Machine-learning estimates, not calculations

HfZrO4 (space group Pc), Y on Zr's site next to interstitial Fe, an ordered alloy; ML-estimated HSE06 (remark: shallow levels aren't counted); (-/0) CTL above the VBM: 3.81 eV
alpha-quartz germanium oxide, complex of In on the Ge site and Zn on the Ge site; ML-predicted HSE06; Eb for In_{Ge} (q = -1) + Zn_{Ge} (q = -2) → (In_{Ge}–Zn_{Ge}) (q = -3) (energy released on pairing): -1.5 eV
Si₂N₂O (disilicon dinitride oxide) (space group Cmc2₁), As interstitial migration, orthorhombic, charge state +3; surrogate r2SCAN; migration barrier: 1.03 eV
ZnO (zinc(II) oxide), complex of S on the O site and an interstitial Ni atom; surrogate HSE06 (remark: shallow levels aren't counted); (0/+) CTL above the VBM: 2.27 eV
4H-SiC (space group P63mc), Cl on C's site next to Sc on Si's site; ML-predicted HSE06 (remark: shallow levels aren't counted); (0/+) CTL above the VBM: 2.6 eV
GaAs (gallium(III) arsenide), complex of O on the As site and an interstitial Li atom; ML-predicted HSE06; Eb for O_{As} (q = -1) + Liᵢ (q = +1) → (O_{As}–Liᵢ) (q = 0) (energy released on pairing): 0.89 eV
ZnTe (zinc telluride), Ru interstitial migration, charge state +4; surrogate r2SCAN; migration barrier: 1.4 eV
Si₃N₄ (trisilicon tetranitride) (space group P6₃/m), As interstitial migration, β-phase, charge state +3; surrogate HSE06; migration barrier: 0.3 eV
h-boron nitride, complex of In on the B site and an interstitial H atom; ML-estimated HSE06; Eb for neutral pair from neutral constituents (energy released on pairing): 1.52 eV
monoclinic zirconium oxide, complex of Li on the Zr site and a native O interstitial; surrogate HSE06; Eb for Li_{Zr} (q = -3) + Oᵢ (q = -2) → (Li_{Zr}–Oᵢ) (q = -5) (energy released on pairing): -0.64 eV
Si (elemental silicon), Ag–vacancy pair; ML-HSE06; Eb for Ag_{Si} (q = -1) + v_{Si} (q = -1) → (Ag_{Si}–v_{Si}) (q = -2) (energy released on pairing): 3.02 eV
ferroelectric orthorhombic hafnium dioxide, complex of La on the Hf site and Lu on the Hf site; ML-predicted HSE06; Eb for neutral pair from neutral constituents (energy released on pairing): 0.73 eV
wurtzite GaN (space group P63mc), B on Ga's site next to Ta on Ga's site; ML-estimated HSE06 (remark: shallow levels aren't counted); (+/2+) CTL below the CBM: 0.69 eV
diamond (carbon), Ge–vacancy pair; ML-HSE06; Eb for Ge_{C} (q = 0) + v_{C} (q = +1) → (Ge_{C}–v_{C}) (q = +1) (energy released on pairing): 5.86 eV
c-indium sesquioxide, complex of S on the O site and an In vacancy defect; estimated HSE06 (remark: shallow levels aren't counted); (+/2+) CTL above the VBM: 1.9 eV
CaF2 (space group Fm-3m), Si migration by the interstitial mechanism, fluorite-type, charge 0; estimated r2SCAN; migration barrier: 0.9 eV